Predictions of a model fitted to DFT for possibly hypothetical materials (not simulated directly)

When CsYbCl3 (Pnma) is calculated with ML-r²SCAN+rVV10 shifted to the HSE06 gap, the refractive index n in the crystallographic c direction at λ = 589 nm is 1.74.

We ran ML-r²SCAN shifted to the HSE06 gap on orthorhombic NaTl2ZnF5 (sodium thallium zinc fluoride) (Immm) and found that its refractive index n in the crystallographic c direction at λ = 589 nm is 1.84.

We ran ML-r²SCAN shifted to the HSE06 gap on orthorhombic CuScS2 (copper scandium sulfide) (Pnma) and found that its refractive index n in the crystallographic c direction at λ = 589 nm is 3.18.

When rhombohedral Ba3CaRuO6 (barium calcium ruthenium oxide) (R-3c) is calculated with ML-r²SCAN shifted to the HSE06 gap, the refractive index n in the crystallographic c direction at λ = 589 nm is 2.20.

When rhombohedral Ge4Te3Se (R-3m) is calculated with ML-r²SCAN+rVV10 shifted to the HSE06 gap, the refractive index n in the crystallographic c direction at λ = 589 nm is 5.49.

When trigonal Ba2MgCoO2Te2 (P31m) is calculated with ML-r²SCAN+rVV10 shifted to the HSE06 gap, the refractive index n in the crystallographic c direction at λ = 589 nm is 2.26.

We ran ML-r²SCAN shifted to the HSE06 gap on LiTaN2 (R-3m) and found that its refractive index n in the crystallographic c direction at λ = 589 nm is 2.65.

When trigonal FrK2H3 (francium potassium hydride) (P-3m1) is calculated with ML-r²SCAN+rVV10 shifted to the HSE06 gap, the refractive index n in the crystallographic c direction at λ = 589 nm is 1.74.